Compound  Symmetry  Theory  Predicted bandgap energy [eV]
tetragonal Cs2Cu6STe3  #127  ML-hybrid DFT (HSE06)  1.13
orthorhombic V3C6S6I2H14  #18  ML-G0W0 with spin-orbit coupling  2.62
BaLaMnO4  Pnma  ML-hybrid DFT (HSE06)  2.93
orthorhombic Al2Ca3N4  #52  ML-hybrid DFT (HSE06)  3.64
orthorhombic MnNbS8Ta2  #25  ML-hybrid DFT (HSE06)  0.00
PbZnIn2O6  R3  ML-GW (G0W0@r2SCAN)  1.97
KSc3Si9N20  P2  ML-hybrid DFT (HSE06)  3.60
SrW6S8  R-3  ML-hybrid DFT (HSE06)  0.04
K4U2MnSn3O12  Pc  ML-hybrid DFT (HSE06)  2.67
orthorhombic O4Rb5Y  #59  ML-hybrid DFT (HSE06)  2.97
Sc2Hf5O13  R3  ML-hybrid DFT (HSE06)  5.87
orthorhombic ClH4Al(CO3)(OH)2  #62  ML-hybrid DFT (HSE06)  7.31